Calculated results with some random noise added

| Compound | Symmetry | Case | Theory | Remark | Result |
|---|---|---|---|---|---|
| α-quartz SiO2 | P3_221 | Zr-H pair (Zr_Si–H_i) | approximate DFT-HSE06 | - | trap level E_t − E_v (+/−) 5.19 eV |
| monoclinic ZrO2 | P2_1/c | Ca-Sr pair (CaZr–SrZr) | approximate DFT-HSE06 | the host may rearrange around Ca_Zr–Sr_Zr(-2); the host may rearrange around Sr_Zr(0) | E_bind (isolated defects minus complex) for Ca_Zr²⁻ + Sr_Zr⁰ ⇌ (Ca_Zr–Sr_Zr)²⁻ 1.18 eV |
| monoclinic HfO2 | P2_1/c | La-Ta pair (LaHf–TaHf) | approximate DFT-HSE06 | the host may rearrange around La_Hf–Ta_Hf(+2); the host may rearrange around La_Hf(+1) | E_bind (isolated defects minus complex) for La_Hf⁺ + Ta_Hf⁺ ⇌ (La_Hf–Ta_Hf)²⁺ -0.24 eV |
| GaN | - | P-N pair (P_N–N_i) | approximate DFT-HSE06 | - | E_bind (isolated defects minus complex) for neutral defects 0.49 eV |
| alpha-Al2O3 | - | Mg-Si pair (MgAl–SiAl) | approximate DFT-HSE06 | - | trap level E_t − E_v (0/2−) 7.42 eV |
| beta-Ga2O3 | C2/m | Hf-Sn pair (HfGa–SnGa) | approximate DFT-HSE06 | - | E_bind (isolated defects minus complex) for Hf_Ga⁺ + Sn_Ga⁺ ⇌ (Hf_Ga–Sn_Ga)²⁺ -0.17 eV |
| AlN | - | Si-Si pair (SiAl–SiAl) | approximate DFT-HSE06 | - | E_bind (isolated defects minus complex) for n-type limit, E_F = E_c 0.64 eV |